Estimates for ideal, clean interfaces

formula & functional & remark & work of separation [J/m²] \\
\hline
Fd-3m LiGa(100) on Fm-3m NaI(110) & estimated r2SCAN+rVV10 & this method failed a lab check: work of separation & 0.37 \\